According to ML-r²SCANh, AgBiGe2Se4 in Cm (remark: without LO-TO splitting) has a top zone-centre optical mode of 207 cm^-1.
According to ML-r2SCAN meta-GGA, amorphous Ni46Nb21Fe33 (remark: a learned potential made the glass; the modulus is about 15% above a fully relaxed glass's) has an E of 138 GPa.
At the ML-r2SCAN meta-GGA level, the interface between crystalline MoC and a-Al2O3, with 4.5 interfacial O atoms per nm² (remark: a learned potential made the glass) shows an unrelaxed work of adhesion of 2.19 J/m^2.
At the ML-r2SCAN meta-GGA level, an isolated Hf impurity in Pt shows a dissolution energy from the elemental solute of -4.50 eV.
According to ML-r2SCAN meta-GGA, MoAs2O7 in Pmn21 has an electronic contribution to the dielectric constant from r2SCAN of 3.42.
At the ML-r²SCAN+rVV10 with HSE06 band edges level, AlAs(110) on an AlNbO4(001) substrate shows a valence band step from AlNbO4 to AlAs of 3.59 eV.
According to ML-r²SCAN+rVV10, Ag2InP2S7 in C2/m has a m_e* of 0.73 mₑ.
At the ML-r2SCAN meta-GGA level, CaZn4Cd3F16 (calcium zinc cadmium fluoride) in P-4m2 shows a high-frequency dielectric constant ε_∞ of 2.47.
According to ML-r2SCAN meta-GGA, LiCuAl2S4 (lithium copper aluminum sulfide) in R3 has a predicted bandgap energy of 2.72 eV.
According to ML-r²SCAN with hybrid band edges, a ML MoS2 channel with an a-Tm0.9La0.1O1.5 dielectric (remark: a learned potential made the glass; this method failed a lab check; 4f levels left out) has a CBO (Tm0.9La0.1O1.5 relative to MoS2) of 3.39 eV.
According to ML-r²SCAN+rVV10, NiAl(110) grown on BaCu4S3(010) (remark: this method failed a lab check) has an interfacial work of separation of 0.94 J/m^2.
According to ML-r²SCAN+rVV10, Pb3SI3Cl(100) surface in P21/m (from the bulk band edges) has a valence band maximum below the vacuum level of 6.35 eV.